formula	space group	functional	electron band mass [m_e]
MoVGa4O8	C2/m	ML-r²SCAN+U	0.4
MgSb4Te7	P-3m1	ML-r²SCAN, without spin-orbit coupling, over all directions	0.23
Th2CdZnAs2N2	R3m	ML-r²SCAN+rVV10	0.4
Ra2SiSe2S2	I-4m2	ML-r²SCAN+rVV10	0.5
FrGdS2	R-3m	ML-r²SCAN+rVV10	0.5
C7H8Cl2Pt	C2/c	ML-r²SCAN+rVV10	3
ZnDyCsTe3	Cmcm	ML-r²SCAN+rVV10	0.5
Cu2In3NiP6O24	P1	ML-r²SCAN+U	11
CdSr2RaF8	I4/mmm	ML-r2SCAN meta-GGA	0.6
TaRbP4IBr2O7	P1	ML-r²SCAN+rVV10	6
OsAsTe	P2_1/c	ML-r2SCAN meta-GGA	1.1
Ba2Mg3In10Se20	Ama2	ML-r²SCAN+rVV10	0.23
ordered Ga0.75Al0.25N	Cmc2_1	ML-r²SCAN, without spin-orbit coupling, over all directions	0.23
AgGa5Te8	C2	ML-r²SCAN+rVV10	0.20
Ag3I4F	Cc	ML-r²SCAN+rVV10	1.2
Au3Rb5Cs2O2	I4/mmm	ML-r2SCAN meta-GGA	0.4